Rough figures, taken from calculations and perturbed at random

approximate HSE06 predicts that calcium replacing a hafnium atom next to lanthanum replacing a hafnium atom in monoclinic HfO2 (P21/c) (remark: the host may rearrange around Ca_Hf–La_Hf(0); the host may rearrange around Ca_Hf(0); the host may rearrange around La_Hf(+2)) has a binding energy (positive if they attract) (Fermi level at the host's own trapped hole's level) of 0.61 eV.